Estimates, from a fitted model

# ML-estimated bandgap [electronvolts]
CdBiIO2: 2.6
ordered InTe0.5S0.5: 0.9
LaSiTe3: 1.3
WEu2SeO7: 2.4
Sm2RbBr7: 4.4
Rb0.1K1.9Se (No. 164): 2.2
Mn1.88Cd0.12BiO5: 1.4
CrCoGd2O6: 1.4
Tl2Sn0.98Ge0.02P2S6: 2.3
Fe0.6Mn0.4I2O6: 2.2
CsTlP2S8: 2.6
Ba0.97Sr0.03NaH3Pd: 2.2
Rb2K2GeS4: 3.2
K0.5Na1.5CuSbS3: 1.8
Ca5.4Ba0.6TeSe5: 3.5
Ba1.18Sr0.82ZnWO6: 3.6